ML-DFT-r2SCAN predicts that Ba2Ti2SnO8 (C2/m) (remark: without LO-TO splitting) has a highest-frequency Γ mode without LO–TO splitting of 756 cm^-1.
ML-DFT-r2SCAN predicts that orthorhombic MgAg<sub>8</sub>Sn<sub>2</sub> (Immm) has a bulk modulus K of 84 GPa.
ML-DFT-r2SCAN gives Tl solute in Al at 850 K a free energy of grain boundary segregation of -0.74 eV.
ML-DFT-HSE06 predicts that AcWN3 (Pca21) has a ΔH<sub>f</sub> of -0.98 eV atom⁻¹.
ML-DD-RSH-CAM gives a lithium-on-magnesium substitution in hexagonal Mg<sub>3</sub>BN<sub>3</sub> (remark: further charges may be stable) a (0/1-) CTL above the VBM of 1.73 eV.
ML-DFT-r2SCAN predicts that cubic TiCoRuGa (F-43m) has a predicted band gap E<sub>g</sub> of 0.00 eV.
ML-r²SCAN+rVV10 with HSE06 band edges gives monolayer GaTe on NiTe2 (remark: this method failed a lab check) an n-type Schottky barrier of 0.92 eV.
ML-r²SCAN+rVV10 gives amorphous 57SnO<sub>2</sub>-21.2Lu<sub>2</sub>O<sub>3</sub>-21.8TiO<sub>2</sub> (mol%) (remark: a learned potential made the glass) an E of 123 GPa.
ML-r²SCAN+rVV10 gives Na(110) on ZrSiO4(100) (zircon structure) (remark: this method failed a lab check) an ideal work of separation (W<sub>sep</sub>) of 0.70 J/m².
ML-DFT-r2SCAN predicts that GaSi4C4N (R3) has a G-modulus of 183 GPa.
ML-DFT-r2SCAN predicts that the Sm/ZnO (10-10) contact has a γ<sub>int</sub> of -6.83 J/m².
ML-DFT-r2SCAN predicts that a neutral missing oxygen atom in monoclinic RuNbO<sub>5</sub> (P2<sub>1</sub>/c) (O-rich limit) has an E<sub>form</sub> of 2.18 eV.
ML-HSE06 + SOC gives the In<sub>0.375</sub>Ga<sub>0.625</sub>As<sub>0.8125</sub>Sb<sub>0.1875</sub>/InP heterojunction, coherently strained to (110)-oriented GaAs<sub>0.625</sub>Sb<sub>0.375</sub> (remark: this method failed a lab check) a CBO (InP relative to In<sub>0.375</sub>Ga<sub>0.625</sub>As<sub>0.8125</sub>Sb<sub>0.1875</sub>) of 0.19 eV.
ML-r²SCAN+rVV10 with HSE06 band edges gives a Fm-3m Co<sub>2</sub>FeSi (110)/R-3m KYS<sub>2</sub> (10-14) Schottky contact (remark: this method failed a lab check) an n-type Schottky barrier of 0.85 eV.
ML-DFT-HSE06 predicts that a (10-11)-oriented hexagonal LuCuO<sub>2</sub> surface (P6<sub>3</sub>/mmc) (from the bulk band edges) has an IP of 4.03 eV.
ML-r²SCAN+rVV10 gives orthorhombic BH<sub>18</sub>C<sub>16</sub>N (Pmm2) a bulk modulus K of 12.7 GPa.
ML-DFT-r2SCAN gives a (010)-oriented monoclinic Na<sub>2</sub>MnGe<sub>2</sub>S<sub>6</sub> surface (Cc) (from the bulk band edges) an IP of 5.74 eV.
ML-r²SCAN+rVV10 gives a neutral missing mercury atom in monoclinic Si<sub>6</sub>Sn<sub>2</sub>Hg<sub>20</sub>RuSe<sub>2</sub> (Pc) (Hg-rich limit) an E<sub>form</sub> of 0.25 eV.
ML-r²SCAN+rVV10 gives monoclinic B<sub>11</sub>H<sub>24</sub>C<sub>11</sub>N<sub>8</sub>O<sub>2</sub> (P2<sub>1</sub>) a predicted band gap E<sub>g</sub> of 2.80 eV.
ML-DFT-r2SCAN gives a (001)-oriented monoclinic LiZnInSe<sub>3</sub> surface (Cm) a surface energy γ of 0.49 J/m².
ML-r²SCAN+rVV10 gives the (20-1) surface of RbLa4InTe4 (C2/m) a surface energy γ of 0.53 J/m².
ML-DFT-r2SCAN predicts that hexagonal Zn<sub>5</sub>Pd<sub>3</sub> (P-62m) has a plasma frequency ω<sub>p</sub> of 6.43 eV.
an ML model of the study of adsorption in HSE06+D4 (starting from r²SCAN's structures) gives the (105) surface of Pd4Ag3Sb (I4/mmm) a Cl* adsorption energy ΔE<sub>ads</sub> (hybrid DFT, HSE06+D4) of -0.97 eV.
ML-r²SCAN with hybrid band edges predicts that amorphous Y<sub>0.8</sub>Si<sub>0.2</sub>O<sub>1.16</sub>N<sub>0.29</sub> on a Si substrate (remark: a learned potential made the glass; this method failed a lab check) has an electron tunneling barrier of 1.64 eV.
ML-DFT-HSE06 gives interstitial Al in AlGa3N4 (P31) (remark: further charges may be stable) a (1+/0) CTL above the VBM of 3.70 eV.
ML-DFT-HSE06 predicts that a (10-1)-oriented monoclinic Ba<sub>4</sub>Ta<sub>2</sub>O<sub>9</sub> surface (C2/c) (from the bulk band edges) has an IP of 5.02 eV.
ML-DFT-r2SCAN gives a (010)-oriented orthorhombic Cr<sub>3</sub>CGe surface (Cmcm) a surface energy γ of 1.82 J/m².
ML-r²SCAN+rVV10 predicts that the Fm-3m ScS (100)/R-3m CuInO<sub>2</sub> (01-12) interface (remark: this method failed a lab check) has a separation work of 1.39 J/m².
ML-DFT-r2SCAN predicts that Ga2S3 (I4cm) has a ΔH<sub>f</sub> of -0.80 eV atom⁻¹.
ML-HSE06 + SOC gives the SiGe (43.75% Ge)/SiGe (31.25% Ge) heterojunction, coherently strained to (001)-oriented Si<sub>0.5625</sub>Ge<sub>0.4375</sub> (remark: this method failed a lab check) a VBO (Si<sub>0.5625</sub>Ge<sub>0.4375</sub> relative to Si<sub>0.6875</sub>Ge<sub>0.3125</sub>) of 0.09 eV.
ML-DFT-r2SCAN predicts that a (101)-oriented tetragonal Dy<sub>2</sub>Ho<sub>2</sub>Ga<sub>5</sub>Rh<sub>6</sub> surface (I4<sub>1</sub>/a) has a surface energy γ of 1.48 J/m².
ML-DFT-r2SCAN gives KTi6Ru6Ir2Bi2 (P-4m2) a ΔH<sub>f</sub> of -0.61 eV atom⁻¹.